Machine-learning estimates, not calculations

Q: What does ML-predicted hybrid DFT (HSE06) give for C on O's site next to interstitial N in α-Al2O3 [R-3c]?
A: The E_bind for Fermi energy at the conduction band edge (energy cost of separating the pair) is -0.17 eV.

Task: estimate the ML-hybrid DFT (HSE06) result for the Be_Si–C_Si pair in α-quartz SiO₂.
Answer: E_bind for neutral defects (energy cost of separating the pair) 1.17 eV

Q: What does estimated hybrid DFT (HSE06) give for the Mg_Zr–Y_Zr pair in monoclinic ZrO₂ (remark: shallow levels aren't counted)?
A: The ε(−1/0) − Ev is 0.99 eV.

Task: estimate the estimated hybrid DFT (HSE06) result for the B_Hf–Mg_Hf pair in ferroelectric orthorhombic HfO₂ (remark: shallow levels aren't counted).
Answer: ε(−3/−1) − Ev 1.86 eV

Q: What does surrogate hybrid DFT (HSE06) give for the Ti_Si–Cuᵢ pair in 4H-SiC [P6₃mc] (remark: shallow levels aren't counted)?
A: The ε(0/+1) − Ev is 2.4 eV.

Q: What does surrogate hybrid DFT (HSE06) give for the Cd_Al–Sc_Al pair in w-AlN?
A: The E_bind for neutral defects (energy cost of separating the pair) is 0.07 eV.

Task: estimate the estimated hybrid DFT (HSE06) result for the Hf_Ga–Ta_Ga pair in wurtzite GaN.
Answer: E_bind for (Hf_Ga–Ta_Ga) (q = +3) formed from Hf_Ga (q = +1) + Ta_Ga (q = +2) (energy cost of separating the pair) -0.8 eV

Task: estimate the ML-predicted hybrid DFT (HSE06) result for Se on O's site next to Si on Zr's site in HfZrO4 [Pc] (an ordered alloy).
Answer: E_bind for Fermi level at the host's own trapped hole's level (energy cost of separating the pair) 2.35 eV